Estimates for ideal, clean interfaces

| crystal | theory | work of separation per unit area [J m-2] |
|---|---|---|
| Nb(110) (Im$\bar{3}$m)/Pd$_{7}$Se$_{4}$(010) (P2$_{1}$2$_{1}$2) interface | ML-r²SCAN+rVV10 | 3.8 |